Estimated by a model fitted to DFT

estimated HSE06 run on baddeleyite-type HfO2, Co_{i}-Ni_{i} associate (remark: shallow levels aren't counted) finished: (4+/5+) CTL above the VBM = 0.95 eV